{"formula": "monoclinic Ru₈ZnGa₂₃", "sg": "C2/m", "xc": "ML-r2SCAN meta-GGA", "plasmonic quality factor −ε_1/ε_2 at 633 nm": 0.03}
{"formula": "Sr3Ni4Pt2", "sg": "C2/m", "xc": "ML-r2SCAN meta-GGA", "plasmonic quality factor −ε_1/ε_2 at 633 nm": 0.10}
{"formula": "orthorhombic V₁₂Rh₃Ir", "sg": "Pmmm", "xc": "ML-r2SCAN meta-GGA", "plasmonic quality factor −ε_1/ε_2 at 633 nm": 0.26}
{"formula": "tetragonal YFeAg₂", "sg": "P4mm", "xc": "ML-r2SCAN meta-GGA", "plasmonic quality factor −ε_1/ε_2 at 633 nm": 0.31}
{"formula": "rhombohedral Y₃Pd₈Ca", "sg": "R3m", "xc": "ML-r2SCAN meta-GGA", "plasmonic quality factor −ε_1/ε_2 at 633 nm": 0.17}
{"formula": "tetragonal Sr₂C", "sg": "P4/mmm", "xc": "ML-r2SCAN meta-GGA", "plasmonic quality factor −ε_1/ε_2 at 633 nm": 1.20}
{"formula": "orthorhombic Co₁₆Al₁₄SiB", "sg": "Amm2", "xc": "ML-r2SCAN meta-GGA", "plasmonic quality factor −ε_1/ε_2 at 633 nm": 0.04}
{"formula": "monoclinic Y₂Sc₃Ir₂", "sg": "C2/m", "xc": "ML-r2SCAN meta-GGA", "plasmonic quality factor −ε_1/ε_2 at 633 nm": 0.08}
{"formula": "monoclinic Co₃NbP₃F", "sg": "C2", "xc": "ML-r2SCAN meta-GGA", "plasmonic quality factor −ε_1/ε_2 at 633 nm": 0.00}
{"formula": "rhombohedral Ba₄EuCo₅Ag₂As₈S₆", "sg": "R3m", "xc": "ML-r2SCAN meta-GGA", "plasmonic quality factor −ε_1/ε_2 at 633 nm": 0.00}
{"formula": "trigonal Ba₃CaCo₂Ag₄Pb₅", "sg": "P312", "xc": "ML-r2SCAN meta-GGA", "plasmonic quality factor −ε_1/ε_2 at 633 nm": 0.14}
{"formula": "monoclinic Ba₂Rh₂Al₃", "sg": "C2/m", "xc": "ML-r2SCAN meta-GGA", "plasmonic quality factor −ε_1/ε_2 at 633 nm": 0.18}
{"formula": "trigonal Hf₃W₃GaN₈", "sg": "P3m1", "xc": "ML-r2SCAN meta-GGA", "plasmonic quality factor −ε_1/ε_2 at 633 nm": 0.00}
{"formula": "tetragonal Nb₃VMo₄", "sg": "P4/mmm", "xc": "ML-r2SCAN meta-GGA", "plasmonic quality factor −ε_1/ε_2 at 633 nm": 0.13}
{"formula": "orthorhombic Pd₃Ge₂", "sg": "Cmcm", "xc": "ML-r2SCAN meta-GGA", "plasmonic quality factor −ε_1/ε_2 at 633 nm": 0.27}
{"formula": "monoclinic Y₄Ir₂Cu", "sg": "C2/m", "xc": "ML-r2SCAN meta-GGA", "plasmonic quality factor −ε_1/ε_2 at 633 nm": 0.07}
{"formula": "orthorhombic LaIn₃Ni₈", "sg": "Pnnm", "xc": "ML-r2SCAN meta-GGA", "plasmonic quality factor −ε_1/ε_2 at 633 nm": 0.44}
{"formula": "Sc5Pd6Pb", "sg": "Immm", "xc": "ML-r2SCAN meta-GGA", "plasmonic quality factor −ε_1/ε_2 at 633 nm": 0.46}
{"formula": "Ba4AgAu3", "sg": "Pmm2", "xc": "ML-r2SCAN meta-GGA", "plasmonic quality factor −ε_1/ε_2 at 633 nm": 0.58}
{"formula": "cubic PuRh₃", "sg": "Pm3̄m", "xc": "ML-r2SCAN meta-GGA", "plasmonic quality factor −ε_1/ε_2 at 633 nm": 0.36}
{"formula": "hexagonal Au₂InBi₂", "sg": "P6₃/mmc", "xc": "ML-r2SCAN meta-GGA", "plasmonic quality factor −ε_1/ε_2 at 633 nm": 0.67}
{"formula": "monoclinic PdBi₂Cu₈", "sg": "C2/m", "xc": "ML-r2SCAN meta-GGA", "plasmonic quality factor −ε_1/ε_2 at 633 nm": 0.49}
{"formula": "CaMgIr4", "sg": "F-43m", "xc": "ML-r2SCAN meta-GGA", "plasmonic quality factor −ε_1/ε_2 at 633 nm": 0.34}
{"formula": "orthorhombic Zr₄Ni₃Fe", "sg": "Pmm2", "xc": "ML-r2SCAN meta-GGA", "plasmonic quality factor −ε_1/ε_2 at 633 nm": 0.09}